Estimated by a model fitted to DFT

Compound, Symmetry, Case, Functional, Remark, Result
polar orthorhombic HfO2, Pca21, N on O's site next to Sc on Hf's site, ML-predicted HSE06, shallow levels aren't counted, +3/+2 level below the conduction band minimum 4.74 eV
InP, -, "H atom at an interstitial site, q = -1, zinc-blende", ML-estimated HSE06, -, hopping barrier for long-range diffusion 1.13 eV
SiC, F-43m, "vacancy-mediated tungsten diffusion, 3C, on Si's site, paired with a vacancy of Si, charge -1", ML-estimated r2SCAN, -, migration barrier 4.03 eV
α-Al2O3, -, first-neighbour pair formed by Ca on the Al sublattice and Ag occupying one Al site, ML-estimated HSE06, shallow levels aren't counted, transition level for +2/+1 relative to the VBM 0.12 eV
diamond (C), -, Re substituting for C next to a single F interstitial, surrogate HSE06, shallow levels aren't counted, ε(+1/0) referenced to the valence band edge 3.06 eV
α-quartz SiO2, -, substitutional Be on the Si site adjacent to Li at a site normally held by Si, ML-predicted HSE06, -, binding energy (positive if they attract) (Fermi level at the conduction band's bottom) -3.22 eV